Learned estimates of DFT results for materials that may not exist (not simulated directly):

1. Pb(111)/Al2SiO5(101) (andalusite structure) stack: ML-r2SCAN+rVV10 with HSE06 band edges electron barrier 2.49 eV
2. Al3Sc(111) on La2SiO5(100) (X1 oxyorthosilicate structure): ML-r2SCAN+rVV10 with HSE06 band edges electron barrier 2.09 eV
3. CuZn(110)/Li2O(110) (antifluorite structure) stack: ML-r2SCAN+rVV10 with HSE06 band edges electron barrier 3.58 eV
4. Au(001)/KBr(110) (rock salt structure) stack: ML-r2SCAN+rVV10 with HSE06 band edges electron barrier 2.85 eV
5. Cd(0001) on BaO-ended BaTiO3(001) (cubic perovskite structure): ML-r2SCAN+rVV10 with HSE06 band edges electron barrier 1.35 eV
6. Ir(111)/AlF3(10−10) (rhombohedral trifluoride structure) stack: ML-r2SCAN+rVV10 with HSE06 band edges electron barrier 3.09 eV
7. Mo(110)/BeO(10−10) (wurtzite structure) stack: ML-r2SCAN+rVV10 with HSE06 band edges electron barrier 5.09 eV
8. Os(0001) on CaCO3(10−14) (calcite structure): ML-r2SCAN+rVV10 with HSE06 band edges electron barrier 3.86 eV
9. Tl(0001) on YOF(0001) (rhombohedral oxyfluoride structure): ML-r2SCAN+rVV10 with HSE06 band edges electron barrier 2.44 eV
10. Fe(110)/NaCl(110) (rock salt structure) stack: ML-r2SCAN+rVV10 with HSE06 band edges electron barrier 2.21 eV
11. Pd(111) on MoO3(100) (molybdite structure): ML-r2SCAN+rVV10 with HSE06 band edges electron barrier 0.40 eV
12. Pd(111)/K-terminated KMgF3(001) (cubic perovskite structure) stack: ML-r2SCAN+rVV10 with HSE06 band edges electron barrier 5.92 eV
13. Cu(001)/Ta3N5(110) (pseudobrookite structure) stack: ML-r2SCAN+rVV10 with HSE06 band edges electron barrier 0.36 eV
14. K(110)/SiO2(0001) (quartz structure) stack: ML-r2SCAN+rVV10 with HSE06 band edges electron barrier 0.63 eV
15. Bi(0001)/CaTiO3(001) (orthorhombic perovskite structure) stack: ML-r2SCAN+rVV10 with HSE06 band edges electron barrier 0.67 eV
16. Nb(110)/Sc2O3(110) (bixbyite structure) stack: ML-r2SCAN+rVV10 with HSE06 band edges electron barrier 1.50 eV
17. Ta(110)/MgF2(110) (rutile structure) stack: ML-r2SCAN+rVV10 with HSE06 band edges electron barrier 2.64 eV
18. Be(0001)/GeO2(100) (rutile structure) stack: ML-r2SCAN+rVV10 with HSE06 band edges electron barrier -0.01 eV
19. Mg(0001)/Zr-terminated SrZrO3(101) (orthorhombic perovskite structure) stack: ML-r2SCAN+rVV10 with HSE06 band edges electron barrier 1.02 eV
20. Ni(001)/Ga2O3(100) (β-gallia structure) stack: ML-r2SCAN+rVV10 with HSE06 band edges electron barrier 0.48 eV
21. TiAl(101)/SrO-terminated SrTiO3(001) (cubic perovskite structure) stack: ML-r2SCAN+rVV10 with HSE06 band edges electron barrier 0.04 eV
22. CuZn(110)/MgCO3(10−14) (calcite structure) stack: ML-r2SCAN+rVV10 with HSE06 band edges electron barrier 2.85 eV
23. Mo(110)/NaCl(001) (rock salt structure) stack: ML-r2SCAN+rVV10 with HSE06 band edges electron barrier 2.16 eV
24. Fe(110)/C(111) (diamond structure) stack: ML-r2SCAN+rVV10 with HSE06 band edges electron barrier 3.90 eV